Properties predicted by machine learning (not simulated directly):

Calculations on Ag2SiTeO6 [R3, #146] with ML-r2SCAN yield a me* of 0.36 m_e.
With ML-r2SCAN, we obtain for K3ReO2C4N4 [P-1, #2] a me* of 17.6 m_e.
Calculations on KRbAgCl6 [C2] with ML-r2SCAN+rVV10 yield a me* of 16.0 m_e.
Calculations on Bi2Sc9YSe18 [I-4, #82] with ML-r2SCAN+rVV10 yield a me* of 1.38 m_e.